Source of all values: a machine-learned model estimating the named method's output, not calculations or measurements. Some random noise has been added.

The table lists the ML-estimated hybrid DFT (HSE06) binding energy for neutral pair from neutral constituents (isolated defects minus complex) for C on Sb's site next to Ti on Ga's site in zinc-blende GaSb (F-43m) as 1.7 eV.
Density functional theory with ML-estimated hybrid DFT (HSE06) puts the binding energy (positive if they attract) (between neutral defects) for the (Sb(Sc) + Ru(Sc)) complex in cubic Sc₂O₃ at 0.14 eV.
When As on O's site next to interstitial W in cubic Sc2O3 (Ia-3) is treated with ML-estimated hybrid DFT (HSE06), the binding energy (positive if they attract) (between neutral defects) is about 3.9 eV.
Method: ML-estimated hybrid DFT (HSE06); property: association energy (neutral defects, positive = bound); structure: a pair made of O-site F and Si-site Fe in tetragonal HfSiO4 (I41/amd); value: 5.6 eV.
At the ML-estimated hybrid DFT (HSE06) level, the pair binding energy (neutral pair from neutral constituents, > 0 is attractive) for the Y_Zn–v_Zn center in ZnO is 2.7 eV.
